# Predictions of a model fitted to DFT (not first-principles results)

ML-r2SCAN+rVV10 with HSE06 band edges run on rock-salt LiF(100) with a triclinic HfZrO4(001) [baddeleyite (001)] overlayer finished: valence-band offset (HfZrO4 minus LiF) = 2.7 eV
ML-r2SCAN with HSE06 band edges run on ScNi5 on an AlGaAs2(110) substrate (remark: this method failed a lab check) finished: electron injection barrier = 0.8 eV